Machine-learning estimates, not calculations

1. monoclinic HfO$_{2}$ (P2$_{1}$/c), aluminum–nitrogen complex (Al$_{Hf}$–N$_{i}$): ML-hybrid DFT (HSE06) (remark: shallow levels aren't counted) (4-/2-) transition level above the valence band 4 eV